Machine-learning estimates (not first-principles results)

Within ML-DD-r2SCANH with spin-orbit coupling, Na2Al2W3SeO16 [P1] is found to have an excess of the least direct gap over the band gap by DD-r2SCANH of 0.042 eV.

Within ML-DD-r2SCANH with spin-orbit coupling, Y$_{6}$Ca$_{4}$Sr$_{2}$O$_{15}$ [C2] is found to have an excess of the least direct gap over the band gap by DD-r2SCANH of 0.037 eV.

Within ML-DD-r2SCANH with spin-orbit coupling, LaSiAsO$_{6}$ [P312] is found to have an excess of the least direct gap over the band gap by DD-r2SCANH of 0.236 eV.

Within ML-DD-r2SCANH with spin-orbit coupling, InSnCl3 [R3c] is found to have an excess of the least direct gap over the band gap by DD-r2SCANH of 0.046 eV.

GaCN$_{5}$F$_{2}$ [P2$_{1}$/c] was studied in ML-DD-r2SCANH, where its excess of the least direct gap over the band gap by DD-r2SCANH equals 0.042 eV.

Within ML-DD-r2SCANH with spin-orbit coupling, Ga$_{2}$Si$_{2}$O$_{7}$ [Fd$\bar{3}$m] is found to have an excess of the least direct gap over the band gap by DD-r2SCANH of 0.058 eV.

Within ML-DD-r2SCANH with spin-orbit coupling, Sr2InSbS5 [Cmc21] is found to have an excess of the least direct gap over the band gap by DD-r2SCANH of 0.416 eV.

Ga$_{2}$PaNa$_{3}$Ge$_{3}$Te$_{10}$ [C2/m] was studied in ML-DD-r2SCANH with spin-orbit coupling, where its excess of the least direct gap over the band gap by DD-r2SCANH equals 0.094 eV.

PdFr$_{2}$Br$_{6}$ [Fm$\bar{3}$m] was studied in ML-DD-r2SCANH, where its excess of the least direct gap over the band gap by DD-r2SCANH equals 0.057 eV.

Within ML-DD-r2SCANH with spin-orbit coupling, Ag2MgSiTe4 [I-42m] is found to have an excess of the least direct gap over the band gap by DD-r2SCANH of 0.005 eV.

Within ML-DD-r2SCANH with spin-orbit coupling, NaCSO$_{3}$F$_{3}$ [P$\bar{1}$] is found to have an excess of the least direct gap over the band gap by DD-r2SCANH of 0.056 eV.

BiVSeO6 [P-421m] was studied in ML-DD-r2SCANH with spin-orbit coupling, where its excess of the least direct gap over the band gap by DD-r2SCANH equals 0.060 eV.

Within ML-DD-r2SCANH with spin-orbit coupling, KTmAlNbO6 [F-43m] (remark: 4f levels left out) is found to have an excess of the least direct gap over the band gap by DD-r2SCANH of 0.013 eV.

Within ML-DD-r2SCANH with spin-orbit coupling, barium hexafluorozirconate [R$\bar{3}$] is found to have an excess of the least direct gap over the band gap by DD-r2SCANH of 0.020 eV.

VAgTl$_{2}$Te$_{4}$ [Fddd] was studied in ML-DD-r2SCANH with spin-orbit coupling, where its excess of the least direct gap over the band gap by DD-r2SCANH equals 0.167 eV.

Within ML-DD-r2SCANH with spin-orbit coupling, Cu$_{2}$AgRbCl$_{4}$ [I222] is found to have an excess of the least direct gap over the band gap by DD-r2SCANH of 0.407 eV.

Within ML-DD-r2SCANH with spin-orbit coupling, Ga$_{3}$In$_{8}$PtCs$_{8}$ [R$\bar{3}$c] is found to have an excess of the least direct gap over the band gap by DD-r2SCANH of 0.053 eV.

RhSc$_{3}$S$_{6}$ [R3] was studied in ML-DD-r2SCANH with spin-orbit coupling, where its excess of the least direct gap over the band gap by DD-r2SCANH equals 0.118 eV.

Within ML-DD-r2SCANH with spin-orbit coupling, HgAs$_{2}$O$_{6}$ [P$\bar{3}$1m] is found to have an excess of the least direct gap over the band gap by DD-r2SCANH of 0.524 eV.

Within ML-DD-r2SCANH with spin-orbit coupling, SbZn$_{3}$O$_{3}$F$_{5}$ [P2$_{1}$/m] is found to have an excess of the least direct gap over the band gap by DD-r2SCANH of 0.003 eV.

SnIn2Se2S2 [P-1] was studied in ML-DD-r2SCANH with spin-orbit coupling, where its excess of the least direct gap over the band gap by DD-r2SCANH equals 0.221 eV.

K2Ta3F9 [Pm] was studied in ML-DD-r2SCANH with spin-orbit coupling, where its excess of the least direct gap over the band gap by DD-r2SCANH equals 0.011 eV.

In$_{2}$Zn$_{4}$As$_{3}$Br$_{5}$ [Pmm2] was studied in ML-DD-r2SCANH with spin-orbit coupling, where its excess of the least direct gap over the band gap by DD-r2SCANH equals 0.000 eV.

Mg$_{3}$LiSi$_{2}$N$_{5}$ [C2/c] was studied in ML-DD-r2SCANH, where its excess of the least direct gap over the band gap by DD-r2SCANH equals 0.057 eV.